Rough figures, taken from calculations and perturbed at random

crystal; symmetry; case; method; remark; result
tetragonal STO; #140; interstitial molybdenum diffusion, q=+6; approximate DFT-r2SCAN; In r2SCAN a form with the displaced host atom further from the guest, or the host further rearranged, lies up to 0.1 eV below the lowest compact form; migration barrier (in all three dimensions) 3.37 eV
bixbyite indium(III) oxide; #206; aluminum–silicon defect pair (Al_In–Si_In); approximate DFT-HSE06; -; binding energy (positive if they attract) (Fermi level at the conduction band's bottom) -0.26 eV
diamond-cubic germanium; #227; carbon–fluorine defect pair (C_Ge–F_i); approximate DFT-HSE06; -; binding energy (positive if they attract) (between neutral defects) 0.34 eV
hexagonal boron nitride; #194; interstitial antimony diffusion, q=-1; approximate DFT-HSE06; The lowest form's or the saddle's largest moves, in the smaller cell and then in HSE06, add up to over 0.8 Å, so HSE06's value is less sure; migration barrier (within the (0 0 1) plane) 0.34 eV
diamond (carbon); -; carbon–carbon defect pair (C_i–C_i); approximate DFT-HSE06; -; transition level below conduction band (0/-1) 0.09 eV
rutile GeO2; P42/mnm; Ga on Ge's site next to N on O's site; approximate DFT-HSE06; -; transition level above valence band (-1/-2) 3.21 eV
monoclinic hafnia; #14; barium–lithium defect pair (Ba_Hf–Li_i); approximate DFT-HSE06; the host may rearrange around Ba_Hf(0); binding energy (positive if they attract) (between neutral defects) 4.13 eV
low quartz (silicon dioxide); -; tin–sodium defect pair (Sn_Si–Na_i); approximate DFT-HSE06; -; binding energy (positive if they attract) (Sn_Si(-1) + Na_i(+1) → Sn_Si–Na_i(0)) 1.3 eV
anatase titania; -; magnesium dopant on a titanium site (Mg_Ti); approximate DFT-HSE06; the host may rearrange around Mg_Ti(+1); transition level above valence band (+1/0) 0.88 eV
tetragonal hafnium orthosilicate (HfSiO4); #141; nitrogen–yttrium defect pair (N_O–Y_Hf); approximate DFT-HSE06; "N_O–Y_Hf(+4) may not be converged; the host may rearrange around N_O–Y_Hf(+4); N_O(+5) may not be converged; the host may rearrange around N_O(+5)"; binding energy (positive if they attract) (N_O(+5) + Y_Hf(-1) → N_O–Y_Hf(+4)) 1.65 eV
zinc blende gallium(III) arsenide; #216; interstitial boron diffusion, q=+1; approximate DFT-HSE06; -; migration barrier (in all three dimensions) 1.08 eV
cubic yttria; #206; hafnium–zirconium defect pair (Hf_Y–Zr_Y); approximate DFT-HSE06; -; binding energy (positive if they attract) (Hf_Y(+1) + Zr_Y(+1) → Hf_Y–Zr_Y(+2)) -0.54 eV